Machine-learning estimates for possibly hypothetical materials:

ML-r2SCAN run on InIrO8Sr4 in #65 finished: slope of ln(magnetic moment) vs. ln(volume) = 0.11
ML-r2SCAN run on MnNiS4 in #14 finished: slope of ln(magnetic moment) vs. ln(volume) = 0.87